AmMoN3 [C2/c] by ML-r²SCAN => mean linear CTE at 300 K 6.7 ×10⁻⁶ K⁻¹
ZnS0.25Se0.375Te0.375/In0.3125Al0.6875As0.5Sb0.5 on InAs(110) by ML-HSE06+SOC (remark: this method failed a lab check) => conduction band offset (In₀.₃₁₂₅Al₀.₆₈₇₅As₀.₅Sb₀.₅ relative to ZnS₀.₂₅Se₀.₃₇₅Te₀.₃₇₅) 0.51 eV
CaHgZn2Te4 [I-42m], (001) surface by ML-r2SCAN+rVV10 => E_surf 0.36 J/m²
Be₃P₂O₈ [C2/c, No. 15], Be interstitial migration, ion charge: 2, path: the easiest by ML-r2SCAN on a learned potential's paths => migration barrier 0.74 eV